Values estimated by a neural network for materials that may not exist:

When AgHf2Ti (C2/m, no. 12) is calculated with ML-DFT-r2SCAN, the volume-normalised absorption cross-section of a small spherical particle in water over 700–1350 nm is 4.14 μm²/μm³.
We ran ML-DFT-r2SCAN on Ba3Ti2Ag12Au (C2/m) and found that its cohesive energy Ec is 3.09 eV/atom.